Approximate values from a learned model for real and hypothetical materials (not calculations).

With ML-r²SCAN+rVV10, we obtain for tetragonal Rb2PbSnSe4 [#140] an electron effective mass of 0.5 electron masses.

With ML-r2SCAN meta-GGA, we obtain for a film of Ni3Sb on AlGaN2(000-1) an interface energy of 1.9 J/m².